Compound & Symmetry & Theory & Predicted energy gap [eV] \\
\hline
CuMgNaTe2 & #10 & ML-DD-RSH-CAM with spin-orbit coupling & 2.3 \\
LiGa2F6 & P42nm & ML-hybrid DFT (HSE06) & 4.2 \\
C18H16B2F8N4 & #2 & ML-hybrid DFT (HSE06) & 2.7 \\
Cs9Np3Br8F16 & F-43m & ML-hybrid DFT (HSE06) & 1.9 \\
Ba2CeCu2O5 & #12 & ML-hybrid DFT (HSE06) & 2.8 \\
Ag2BaCsSe4Y & #2 & ML-hybrid DFT (HSE06) & 2.2 \\
CaGeO4 & P21/c & ML-HSEsol & 5.1 \\
Cu3Se22Ta8Tl6 & #217 & ML-hybrid DFT (HSE06) & 0.0 \\
Mo2O11V2 & #59 & ML-hybrid DFT (HSE06) & 2.4 \\
BeHgP4S2Se5 & #8 & ML-hybrid DFT (HSE06) & 2.2 \\
TlLi4Na3F12 & Im-3 & ML-hybrid DFT (HSE06) & 3.4 \\
NpPSe4 & #142 & ML-hybrid DFT (HSE06) & 2.1 \\
F6Sb2Zr & #143 & ML-HSE06+D3 & 1.1 \\
NaBeP & P63cm & ML-DD-r2SCANH & 2.5 \\
F3Fr3O3TaTl & #1 & ML-DD-r2SCANH with spin-orbit coupling & 5.9 \\
Ge2InSe10Sr4Y & #3 & ML-hybrid DFT (HSE06) & 1.7 \\